Rough figures, taken from calculations and perturbed at random

approximate HSE06 run on 4H-SiC (P63mc), F at an interstitial site as a nearest neighbour of the P_Si substitutional defect finished: binding energy, neutral complex from neutral partners = 3.5 eV